The numbers that follow are not calculations or measurements: all are machine-learned estimates of what the specified method would give. Some random noise has been added.

If ML-estimated HSE06 is used for a vacancy on the S sublattice paired with Na at an interstitial site at nearest-neighbour distance in WS2 (P63/mmc), the resulting binding energy (drop in energy from two distant neutral defects to one neutral pair) is 1.79 eV.
Turning to Mo at an interstitial site at the plane of contact between YPt2 and Si(001) (remark: an idealized interface), the ML-estimated r2SCAN interfacial segregation energy amounts to -1.93 eV.
Using ML-estimated HSE06, we find that the defect binding energy (pair and separate parts all uncharged, positive means bound) for interstitial Pt with the Bi_Si substitutional defect as its nearest neighbour in silicon is 0.7 eV.
The short answer is that the ML-estimated r2SCAN relaxed film-substrate work of separation for Mo(110) on thortveitite-type Y2Si2O7(110) with N at a dose of 1.0e15 cm^-2 trapped beneath the film (remark: not checked against measurements) is 1.3 J/m².
